Task: estimate the ML-r2SCAN+rVV10 with HSE06 band edges result for an Au(001) coating on bixbyite-type Sc$_2$O$_3$(110).
Answer: Φ$_{Bn}$ 3.09 eV

Q: What does ML-r2SCAN+rVV10 with HSE06 band edges give for an Os(0001) coating on scheelite-type LiYF$_4$(101)?
A: The Φ$_{Bn}$ is 4.54 eV.

Q: What does ML-r2SCAN+rVV10 with HSE06 band edges give for a CoAl(110) coating on ilmenite-type ZnTiO$_3$(10$\bar{1}$4)?
A: The Φ$_{Bn}$ is 1.24 eV.

Q: What does ML-r2SCAN+rVV10 with HSE06 band edges give for Pt(111) on CaTiO3(001) (orthorhombic perovskite structure)?
A: The Φ$_{Bn}$ is 0.84 eV.

Q: What does ML-r2SCAN+rVV10 with HSE06 band edges give for a Li(110) coating on SrO-terminated cubic perovskite-type SrTiO$_3$(001)?
A: The Φ$_{Bn}$ is 0.14 eV.

Task: estimate the ML-r2SCAN+rVV10 with HSE06 band edges result for Ca(111) on Ga2O3(11−20) (corundum structure).
Answer: Φ$_{Bn}$ 0.02 eV

Q: What does ML-r2SCAN+rVV10 with HSE06 band edges give for an Ag(111) coating on β-YF3-type YF$_3$(010)?
A: The Φ$_{Bn}$ is 3.78 eV.

Q: What does ML-r2SCAN+rVV10 with HSE06 band edges give for a Zn(0001) coating on rock salt-type LiF(001)?
A: The Φ$_{Bn}$ is 5.94 eV.

Task: estimate the ML-r2SCAN+rVV10 with HSE06 band edges result for Mg(0001) on CaSnO3(001) (orthorhombic perovskite structure).
Answer: Φ$_{Bn}$ 0.01 eV

Q: What does ML-r2SCAN+rVV10 with HSE06 band edges give for an Ag(111) coating on rock salt-type ScN(001)?
A: The Φ$_{Bn}$ is -0.07 eV.

Q: What does ML-r2SCAN+rVV10 with HSE06 band edges give for Ti(0001) on LiCl(110) (rock salt structure)?
A: The Φ$_{Bn}$ is 2.38 eV.

Task: estimate the ML-r2SCAN+rVV10 with HSE06 band edges result for an Al$_3$Sc(111) coating on β-YF3-type YF$_3$(010).
Answer: Φ$_{Bn}$ 3.18 eV